| crystal | symmetry | system | method | remark | result |
|---|---|---|---|---|---|
| MnZn4HgSe6 | P21 | Hg on Se's site, in the growth that favours it most | ML-r2SCAN with HSE06 band edges | further charges may be stable | formation energy with Fermi level in mid gap 2.13 eV |
| CuAlSeS | I2₁2₁2₁, No. 24 | substitutional iodine on the selenium site, under the most favorable growth conditions for the defect | ML-r2SCAN with HSE06 band edges | further charges may be stable | formation energy with Fermi level in mid gap 1.76 eV |
| Sr₁₈Pu₂Pt₃O₂₈ | I4/mmm, No. 139 | strontium interstitial, under the most favorable growth conditions for the defect | ML-r2SCAN with HSE06 band edges | further charges may be stable | formation energy with Fermi level in mid gap 3.27 eV |
| ordered MgTe₀.₅Se₀.₅ | I4̄2d, No. 122 | substitutional iodine on the tellurium site | an ML model of the study of a defect (r2SCAN+rVV10, against HSE06's band edges) | further charges may be stable | defect's formation energy in mid-gap, under the growth that favours it -0.19 eV |
| HgCd2Te2Se | Cmc21 | F on Se's site, in the growth that favours it most | ML-r2SCAN+rVV10 with HSE06 band edges | further charges may be stable | formation energy with Fermi level in mid gap 0.97 eV |
| Pr2TeSe2 | R3m | interstitial Te, in the growth that favours it most | ML-r2SCAN+rVV10 with HSE06 band edges | further charges may be stable | formation energy with Fermi level in mid gap 1.72 eV |
| Cd₂HgSe₃ | Fdd2, No. 43 | substitutional neodymium on the mercury site, under the most favorable growth conditions for the defect | ML-r2SCAN with HSE06 band edges | further charges may be stable | formation energy with Fermi level in mid gap 0.83 eV |
| ordered Ga₂CTe₀.₅S₀.₅ | I4̄, No. 82 | carbon-on-sulfur antisite, under the most favorable growth conditions for the defect | ML-r2SCAN with HSE06 band edges | further charges may be stable | formation energy with Fermi level in mid gap 2.58 eV |
| BAs | F4̄3m, No. 216 | substitutional aluminum on the boron site, under the most favorable growth conditions for the defect | ML-r2SCAN with HSE06 band edges | further charges may be stable | formation energy with Fermi level in mid gap 2.23 eV |
| apatite-type Sr₅V₃O₁₂F | - | substitutional copper on the vanadium site, under the most favorable growth conditions for the defect | ML-r2SCAN with HSE06 band edges | further charges may be stable | formation energy with Fermi level in mid gap 2.69 eV |
| Cs₄InSn₂Bi | C2/c, No. 15 | tin interstitial, under the most favorable growth conditions for the defect | ML-r2SCAN+rVV10 with HSE06 band edges | further charges may be stable | formation energy with Fermi level in mid gap 1.14 eV |
| CuHgPaTe₃ | P2₁/m, No. 11 | missing copper atom | an ML model of the study of a defect (r2SCAN+rVV10, against HSE06's band edges, with one trapped carrier's self-interaction removed) | further charges may be stable | defect's formation energy in mid-gap, under the growth that favours it 0.16 eV |